ML-r2SCAN+rVV10 predicts that C6H4ClN3O4 (P21) has a hole eff. mass of 7.1 m_e.